Estimates for ideal, clean interfaces

ML-r2SCAN+rVV10 predicts that LaRh (001) (Cmcm) deposited on NdCd (100) (Pm-3m) has a work of separation of 2.2 J/m².

ML-r2SCAN+rVV10 predicts that Fm-3m NaCl(100) on Pnma SrHfO3(101) has a work of separation of 1.1 J/m².

ML-r2SCAN+rVV10 gives Cmcm Zr3AlN(021) on P42/mnm GeO2(110) (remark: this method failed a lab check: work of separation) a work of separation of 3.3 J/m².

ML-r2SCAN+rVV10 gives SiO2 (10-10) (P3221) deposited on BaI2 (101) (Pnma) a work of separation of 0.7 J/m².

ML-r2SCAN+rVV10 predicts that P41212 Ti5Si4(101) on P-62m Pt2Ge(10-10) has a work of separation of 4.2 J/m².

ML-r2SCAN+rVV10 gives Nb2Se3 (10-1) (P21/m) deposited on BaAu2O4 (110) (I41/a) (remark: this method failed a lab check: work of separation) a work of separation of 0.9 J/m².

ML-r2SCAN+rVV10 gives Ni3Se2 (10-11) (R32) deposited on NaMgAs (101) (P4/nmm) (remark: this method failed a lab check: work of separation) a work of separation of 0.7 J/m².

ML-r2SCAN+rVV10 gives Pd (100) (Fm-3m) deposited on BaGeO3 (001) (P212121) (remark: this method failed a lab check: work of separation) a work of separation of 1 J/m².

ML-r2SCAN+rVV10 predicts that Au (100) (Fm-3m) deposited on YRh2 (100) (Fd-3m) has a work of separation of 3.6 J/m².

ML-r2SCAN+rVV10 gives Mo (100) (Im-3m) deposited on Al (100) (Fm-3m) a work of separation of 4.6 J/m².

ML-r2SCAN+rVV10 gives Re (0001) on top of Sr-ended SrMoO3 (001) (remark: this method has passed no lab check, and failed one on pairs that react) a work of separation of 1.3 J/m².

ML-r2SCAN+rVV10 predicts that R-3m SrCN2(01-12) on Pnma Sb2S3(100) has a work of separation of 0.4 J/m².